Estimates, from a fitted model

# ML-estimated room-temperature thermal conductivity [W/(m K)]; ML-estimated Young's modulus [gigapascals]; ML-estimated Debye temperature θ_D [kelvins]; ML-estimated volume modulus [GPa]
Ba1 Cu1 S1: 1.4 71 267 52
As1 Dy1 Ni1: 8 142 311 104
tetragonal H2 Hg1 O2 (I4/mmm): 2.6 29.4 181 28.7
Co1 Ta1 Te3: 1.8 53 181 36.9
Cu2 Eu1 Hf6 O3: 6.9 183 275 152
Bi1 Cl2 Se1 Zn1: 0.70 38.9 183 36.9
Bi1 I2 Pd1 Se1: 0.51 31.4 134 30.3
rhombohedral As1 O3 Tl3 (R3m): 0.77 23.0 139 26.6